Machine-learning estimates, not calculations

| formula | space group | case | theory | result |
|---|---|---|---|---|
| monoclinic HfO2 | P21/c | nearest-neighbour configuration of substitutional Mo on the Hf site and Ag substituting for Hf | ML-estimated HSE06 | binding energy for E_F pinned at the conduction band's bottom -0.72 eV |
| 3C-SiC | F-43m | complex of In substituting for C and substitutional N on the Si sublattice | estimated HSE06 | pair binding energy (In_C(+1) + N_Si(+1) → In_C–N_Si(+2)) 1.66 eV |